Estimates, from a fitted model

ML-estimated bulk modulus [GPa]:
MoAl2O6 is 206
Gd6CeSiO13 is 144
Si5Ru4 is 214
WS0.8Se1.2 is 54
MnBr2O6 is 21.5
ZrTmSi is 92
V2Pr2O7 is 159
magnesium arsenate is 82
CeMnRh is 89
Fe0.6Mn0.4O is 141
Rh2NdP2C is 157
lead chloride iodide is 24.9
ZnTm2Si3O10 is 147
WHgF6 is 19.6
Fe0.8835Cu0.0465O is 165
LaTeF is 71
EuPAg5CO7 is 77
Ti3WC3O15 is 58
FeMo2C is 260
Cl3DyO12 is 34.2
CsS2Sc is 49.8
dinickel germanide is 178
Ga0.8Al0.2Sb is 57
europium(III) bromide is 23.8
Pd3Mo2ZrS14 is 24.0
Fe3P0.19S0.81 is 137
TiNi2O4 is 184
Y0.5Ti0.5C is 165
Tb2Zr2O7 is 170
Ga9CsO14 is 151
calcium iron hydride is 62
ZnEuO3 is 164